Values estimated by a neural network for materials that may not exist

ML-r²SCAN run on SrMn2 (P63/mmc) finished: L* value = 76.3
ML-r2SCAN+rVV10 and r2SCAN run on trigonal GeBr₂ (P-3m1) finished: frequency of the strongest IR mode = 59 1/cm
ML-r2SCAN shifted to the HSE06 gap run on K2Sc4O7 (P-1) finished: Abbe number = 42.1
ML-r2SCAN+rVV10 run on monoclinic RbHTlI₃ (P2₁/m) finished: predicted minimum direct band gap with spin-orbit coupling = 2.73 eV